Machine-learning estimates, not calculations

compound; space group; system; functional; remark; result
diamond cubic Si; Fd-3m; Zn on Si's site next to interstitial Na; ML-estimated HSE06; -; charge-neutral pair binding energy 1.58 eV
4H-SiC; -; interstitial N atom adjacent to the I-on-Si substitution; ML-HSE06; shallow levels aren't counted; transition level below conduction band (+1/0) 1.3 eV